Estimates for ideal, clean interfaces

When Zr3Te(100) on NbC(100) is calculated with ML-r2SCAN+rVV10, the work per unit area to separate the interface into two free surfaces is 2.27 J m-2. When Lu(10-11) on Cu(110) is calculated with ML-r2SCAN+rVV10, the work per unit area to separate the interface into two free surfaces is 3.45 J m-2. We ran ML-r2SCAN+rVV10 on TiAl(110) on LaPb3(100) and found that its work per unit area to separate the interface into two free surfaces is 1.78 J m-2. When TbZn(110) on InF3(0001) is calculated with ML-r2SCAN+rVV10 (remark: this method failed a lab check: work of separation), the work per unit area to separate the interface into two free surfaces is 2.74 J m-2. We ran ML-r2SCAN+rVV10 on Cd(10-10) on bcc W(100) and found that its work per unit area to separate the interface into two free surfaces is 3.02 J m-2. We ran ML-r2SCAN+rVV10 on Sc2C(01-11) on RbCl(100) (remark: this method failed a lab check: work of separation) and found that its work per unit area to separate the interface into two free surfaces is 0.39 J m-2. When Mg2PN3(100) on RuGa2(001) is calculated with ML-r2SCAN+rVV10, the work per unit area to separate the interface into two free surfaces is 1.22 J m-2. We ran ML-r2SCAN+rVV10 on a film of Bi(0001) on BaWO4(001) (scheelite type) (remark: this method failed a lab check: a work of adhesion's change between two substrates) and found that its reversible work per unit area to separate the interface into two free surfaces is 0.27 J m-2. We ran ML-r2SCAN+rVV10 on a film of Nb(110) on GeO2(100) (rutile structure) (remark: this method failed a lab check: a work of adhesion's change between two substrates) and found that its reversible work per unit area to separate the interface into two free surfaces is 3.64 J m-2. When NbGe2(10-10) on Hf(0001) is calculated with ML-r2SCAN+rVV10, the work per unit area to separate the interface into two free surfaces is 3.79 J m-2. We ran ML-r2SCAN+rVV10 on P63mc Ru7B3(10-10) on I4/m Nb5Te4(110) and found that its work per unit area to separate the interface into two free surfaces is 2.4 J m-2. We ran ML-r2SCAN+rVV10 on I4/mcm Mo5Si3(101) on Fm-3m Pb(111) and found that its work per unit area to separate the interface into two free surfaces is 2.05 J m-2. We ran ML-r2SCAN+rVV10 on P4/mbm V3B2(100) on P42/mnm RuO2(100) and found that its work per unit area to separate the interface into two free surfaces is 5.48 J m-2. When Sr2GeSe4(010) on LiTa3O8(110) is calculated with ML-r2SCAN+rVV10, the work per unit area to separate the interface into two free surfaces is 0.63 J m-2. We ran ML-r2SCAN+rVV10 on Ti(10-10) on KBrO3(11-20) (remark: this method failed a lab check: work of separation) and found that its work per unit area to separate the interface into two free surfaces is 8.32 J m-2. When a film of Pt3Sn(111) on YVO4(100) (zircon type) is calculated with ML-r2SCAN+rVV10 (remark: this method failed a lab check: a work of adhesion's change between two substrates), the reversible work per unit area to separate the interface into two free surfaces is 0.63 J m-2.